β-Ga<sub>2</sub>O<sub>3</sub>(100) with a barium overlayer was studied in ML-r2SCAN, where its interface energy equals -4.15 J/m².
trigonal LaBiHfO<sub>6</sub>(10-10) (P312) was studied in ML-r2SCAN, where its adsorption energy of N by r2SCAN equals 2.07 eV.
Ca<sub>i</sub> diffusion in hexagonal CaCoSi (P6<sub>3</sub>/mmc) (path: the easiest) was studied in ML-r2SCAN on a learned potential's paths, where its migration barrier equals 0.41 eV.
Within ML-r2SCAN, a neutral O vacancy in Sr2ScSbO6 (P21/c) (O-rich) is found to have a formation energy of 4.72 eV.